ML estimates for possibly hypothetical materials (not calculations)

[ML-r2SCAN with hybrid band edges] Sn0.8Zr0.2O2 on top of GaN (remark: a learned potential made the glass; this method failed a lab check): conduction-edge offset (barrier for electrons) = -0.73 eV
[ML-r2SCAN with hybrid band edges] Al0.7Mg0.3O0.98N0.25 on top of AlGaAs2 (remark: a learned potential made the glass; this method failed a lab check): conduction-edge offset (barrier for electrons) = 1.00 eV
[ML-r2SCAN with hybrid band edges] amorphous Sr0.9Ge0.1O1.1 on GaN (remark: a learned potential made the glass; this method failed a lab check): conduction-edge offset (barrier for electrons) = 1.17 eV
[ML-r2SCAN with hybrid band edges] Zr0.7P0.3O1.84N0.2 on top of GaN (remark: a learned potential made the glass; this method failed a lab check): conduction-edge offset (barrier for electrons) = 1.91 eV